Estimates for ideal, clean interfaces

estimated r2SCAN+rVV10 run on tetragonal TiSb2(101)/orthorhombic SiS2(010) junction (remark: this method failed a lab check: work of separation) finished: work of interfacial separation = 0.32 J m-2
estimated r2SCAN+rVV10 run on orthorhombic Ti6Ge5(010)/tetragonal WO3(001) junction (remark: this method failed a lab check: work of separation) finished: work of interfacial separation = 1.66 J m-2